Estimated by a model fitted to DFT

Within ML-estimated HSE06, As on O's site next to Li on Ti's site in antiferrodistortive SrTiO3 (remark: shallow levels aren't counted) is found to have a transition level above valence band (-2/-3) of 2.36 eV.
Within ML-HSE06, the Sn_Ga-N_i pair in wurtzite GaN (remark: shallow levels aren't counted) is found to have a ε(+1/0) above the valence band maximum of 1.79 eV.
Within ML-HSE06, the 1NN complex of one F atom in place of a host O atom with one Fe atom in an interstitial position in HfO2 (space group Pca21) (remark: shallow levels aren't counted) is found to have a transition level above valence band (+4/+3) of 1.65 eV.
A missing N atom paired with a Li interstitial in β-Si3N4 was studied in ML-predicted HSE06 (remark: shallow levels aren't counted), where its +2/0 level relative to the VBM equals 1.82 eV.
Within ML-HSE06, an As_Al substitution next to germanium on the aluminum site in α-Al2O3 (space group R-3c) (remark: shallow levels aren't counted) is found to have a -3/-5 ionization level above the VBM of 8.06 eV.
The first-neighbour pair formed by a vacancy left by a missing O atom and one Cr atom in an interstitial position in Hf0.5Zr0.5O2 in hafnia's polar orthorhombic form, with Hf and Zr in alternate (001) planes was studied in ML-predicted HSE06 (remark: shallow levels aren't counted), where its +6/+5 thermodynamic level (from VBM) equals 1.16 eV.
An Ag_Y substitution paired with a N atom occupying an O site in cubic Y2O3 was studied in surrogate HSE06 (remark: shallow levels aren't counted), where its thermodynamic +4/+3 level above the valence band equals 0.24 eV.
Within ML-HSE06, the 1NN complex of the Li_i defect with the K-on-Si substitution in diamond cubic Si (space group Fd-3m) (remark: shallow levels aren't counted) is found to have an energy of the +1/0 transition above the valence band top of 0.35 eV.